Neural-network predictions for real and hypothetical materials (not calculations)

[ML-r²SCAN] Cu2CaSi [Cmcm]: plasma energy ħω_p = 4.89 eV
[ML-r²SCAN] Rh8Pd21Mg3Y28Ba4 [P3m1]: plasma energy ħω_p = 2.34 eV
[ML-r²SCAN] Sr3Ca5Ge6IrRu6 [Fddd]: plasma energy ħω_p = 1.98 eV
[ML-r²SCAN] LaAuBi2 [P4/nmm]: plasma energy ħω_p = 4.47 eV
[ML-r²SCAN] Zn2BaGe2 [Pmc21]: plasma energy ħω_p = 2.76 eV
[ML-r²SCAN] Ga4Yb [I4/mmm]: plasma energy ħω_p = 4.34 eV
[ML-r²SCAN] PtAg3Au12 [R-3]: plasma energy ħω_p = 6.94 eV
[ML-r²SCAN] AlZn2AuRa [Imm2]: plasma energy ħω_p = 4.76 eV